Estimated by a model fitted to DFT

| compound | functional | remark | result |
|---|---|---|---|
| Nb (110)/Nb$_{2}$O$_{5}$ (110) (B-type pentoxide type) interface | ML-estimated r²SCAN+rVV10 | this method failed a lab check: a work of adhesion's change between two substrates | separation work 2.6 J/m2 |
| P-3m1 PtTe2(0001) on Pnma PtSi(100) | ML-estimated r²SCAN+rVV10 | - | ideal work of separation (W$_{sep}$) 1 J/m2 |
| tetragonal WB (112) on top of orthorhombic KO (111) | ML-estimated r²SCAN+rVV10 | this method failed a lab check: work of separation | ideal work of separation (W$_{sep}$) 0.6 J/m2 |
| Fm-3m Cu(100) on Pm-3m YPt3(100) | ML-estimated r²SCAN+rVV10 | - | ideal work of separation (W$_{sep}$) 3.9 J/m2 |
| Fddd TiGe2(111) on R-3m PdCoO2(0001) | ML-estimated r²SCAN+rVV10 | - | ideal work of separation (W$_{sep}$) 4 J/m2 |
| rhombohedral Y$_{2}$C (0001) on top of orthorhombic YCrO$_{3}$ (110) | ML-estimated r²SCAN+rVV10 | this method failed a lab check: work of separation | ideal work of separation (W$_{sep}$) 2.8 J/m2 |
| pyrite-type PdAs$_{2}$ (110) on top of orthorhombic Y$_{3}$Ge$_{5}$ (001) | ML-estimated r²SCAN+rVV10 | - | ideal work of separation (W$_{sep}$) 1.9 J/m2 |
| B1 ThSe (100) on top of cubic LaS (100) | ML-estimated r²SCAN+rVV10 | - | ideal work of separation (W$_{sep}$) 1.4 J/m2 |